Learned estimates of DFT results for materials that may not exist

| compound | symmetry | theory | remark | result |
|---|---|---|---|---|
| triclinic B17 H16 O3 Se1 | P-1 | ML-HSE06 | - | predicted bandgap energy 4.35 eV |
| ML tin monoxide supported on titanium disulfide | - | ML-r2SCAN+rVV10 with HSE06 band edges | this method failed a lab check | Schottky barrier Φn 3.22 eV |
| orthorhombic Al4 Mg3 | Cmmm | ML-r²SCAN | - | modulus of rigidity 31.9 GPa |
| hexagonal tungsten carbide (11-20) covered by tetragonal NbRu(111), fit 2 | - | ML-r2SCAN+rVV10 | this method failed a lab check | interface separation energy 5.31 J/m^2 |